Surrogate-model predictions

[ML-estimated r²SCAN+rVV10] film of Pt2Si(101) (I4/mmm) on CaF2(110) (Fm-3m) (remark: this method failed a lab check: work of separation): separation work = 0.45 J/m²
[ML-estimated r²SCAN+rVV10] film of V3Si(111) (Pm-3n) on HfIr3(111) (Pm-3m): separation work = 4.9 J/m²